Estimates for ideal, clean interfaces

With ML-r²SCAN+rVV10, we obtain for hexagonal Zr<sub>5</sub>Si<sub>3</sub>(0001)/rhombohedral TlBiS<sub>2</sub>(0001) (remark: this method failed a lab check: work of separation) a work of separation of 1.49 J m⁻².

Calculations on P-4m2 CdZnTe2(001) [zincblende (100)] on R-3m B6P(10-11) with ML-r²SCAN+rVV10 yield a work of separation of 1.1 J m⁻².

Calculations on hexagonal Ta<sub>3</sub>AlC<sub>2</sub>(0001)/orthorhombic Cr<sub>3</sub>C<sub>2</sub>(101) with ML-r²SCAN+rVV10 yield a work of separation of 5.13 J m⁻².

With ML-r²SCAN+rVV10, we obtain for I41/amd WB(001) on Pnnm RuAs2(101) (remark: this method failed a lab check: work of separation) a work of separation of 2.97 J m⁻².

With ML-r²SCAN+rVV10, we obtain for hexagonal TaB<sub>2</sub>(10-11)/rhombohedral PdCoO<sub>2</sub>(01-12) a work of separation of 2.18 J m⁻².

With ML-r²SCAN+rVV10, we obtain for trigonal CaCd<sub>2</sub>As<sub>2</sub>(0001)/hexagonal BN(0001) a work of separation of 0.35 J m⁻².

Calculations on P-62m Pt2Ge(11-21) on Pnnm FeP2(001) with ML-r²SCAN+rVV10 (remark: this method failed a lab check: work of separation) yield a work of separation of 2.86 J m⁻².

Calculations on baddeleyite-type ZrO<sub>2</sub>(001) with a Ca(001) overlayer with ML-r²SCAN+rVV10 (remark: this method failed a lab check: a work of adhesion's change between two substrates) yield a work of separation of 1.67 J m⁻².

Calculations on Ni(111) on B-ended ScB2(0001) (aluminium diboride structure) with ML-r²SCAN+rVV10 (remark: this method has passed no lab check, and failed one on pairs that react) yield a work of separation of 5.41 J m⁻².

With ML-r²SCAN+rVV10, we obtain for Ti-terminated Ti<sub>2</sub>SC(0001) with a La(001) overlayer (remark: this method has passed no lab check, and failed one on pairs that react) a work of separation of 2.38 J m⁻².

Calculations on B-terminated Ta<sub>2</sub>B(001) with a Ba(110) overlayer with ML-r²SCAN+rVV10 (remark: this method has passed no lab check, and failed one on pairs that react) yield a work of separation of 2.16 J m⁻².

Calculations on LiGaO<sub>2</sub>(100) with an Y(0001) overlayer with ML-r²SCAN+rVV10 (remark: this method failed a lab check: a work of adhesion's change between two substrates) yield a work of separation of 2.7 J m⁻².

With ML-r²SCAN+rVV10, we obtain for tetragonal Sn(101)/cubic ScAl<sub>3</sub>(110) a work of separation of 1.93 J m⁻².

With ML-r²SCAN+rVV10, we obtain for cubic FeRh(100)/monoclinic CoGe(110) a work of separation of 4.43 J m⁻².

Calculations on rhombohedral B<sub>6</sub>O(01-12)/cubic Cu<sub>3</sub>TaS<sub>4</sub>(110) with ML-r²SCAN+rVV10 yield a work of separation of 1.05 J m⁻².

With ML-r²SCAN+rVV10, we obtain for tetragonal Co<sub>2</sub>B(101)/trigonal BaMg<sub>2</sub>Sb<sub>2</sub>(0001) (remark: this method failed a lab check: work of separation) a work of separation of 1.69 J m⁻².

Calculations on I4/m Nb5Te4(110) on P4/mmm BaNb4O6(100) with ML-r²SCAN+rVV10 yield a work of separation of 1.27 J m⁻².

With ML-r²SCAN+rVV10, we obtain for cubic Ti<sub>3</sub>AlC(111)/cubic ThGe(100) a work of separation of 2.76 J m⁻².

With ML-r²SCAN+rVV10, we obtain for TiSi<sub>2</sub>(001) [Fddd]/tetragonal SrGa<sub>4</sub>(101) a work of separation of 2 J m⁻².

Calculations on P4/mmm TiAl(101) on R-3c CaCO3(10-14) with ML-r²SCAN+rVV10 (remark: this method failed a lab check: work of separation) yield a work of separation of 0.97 J m⁻².

Calculations on orthorhombic Rb<sub>2</sub>PtS<sub>2</sub>(001)/hexagonal CdSe(11-20) with ML-r²SCAN+rVV10 yield a work of separation of 0.33 J m⁻².

Calculations on cubic HfIr<sub>3</sub>(100)/cubic ThTe(100) with ML-r²SCAN+rVV10 yield a work of separation of 6.31 J m⁻².

Calculations on Im-3m W(110) on Fd-3m LaRh2(111) with ML-r²SCAN+rVV10 yield a work of separation of 3.53 J m⁻².

Calculations on hexagonal Ta<sub>4</sub>AlC<sub>3</sub>(0001)/tetragonal FePd(001) with ML-r²SCAN+rVV10 yield a work of separation of 4.97 J m⁻².

Calculations on rhombohedral MoS<sub>2</sub>(0001)/tetragonal La<sub>2</sub>Pd<sub>2</sub>O<sub>5</sub>(110) with ML-r²SCAN+rVV10 yield a work of separation of 0.65 J m⁻².

Calculations on hexagonal BaAg<sub>5</sub>(0001)/cubic Ti<sub>3</sub>InN(111) with ML-r²SCAN+rVV10 yield a work of separation of 2.52 J m⁻².

Calculations on P63/mcm Zr5Al3C(10-10) on Cmcm YGe(001) with ML-r²SCAN+rVV10 yield a work of separation of 2.08 J m⁻².

With ML-r²SCAN+rVV10, we obtain for rhombohedral LiPb(11-20)/tetragonal TlInTe<sub>2</sub>(110) (remark: this method failed a lab check: work of separation) a work of separation of 0.71 J m⁻².

Calculations on orthorhombic TiGe<sub>2</sub>(001)/tetragonal SrHBr(001) with ML-r²SCAN+rVV10 (remark: this method failed a lab check: work of separation) yield a work of separation of 0.41 J m⁻².

With ML-r²SCAN+rVV10, we obtain for Pm-3m BaMoO3(110) on Fm-3m Ir(110) a work of separation of 2.15 J m⁻².

Calculations on I41/amd YSi2(101) on I4/mmm Pt2Si(100) with ML-r²SCAN+rVV10 yield a work of separation of 2.91 J m⁻².

Calculations on P63/mmc CrSb(10-10) on Pmn21 WTe2(001) with ML-r²SCAN+rVV10 yield a work of separation of 0.27 J m⁻².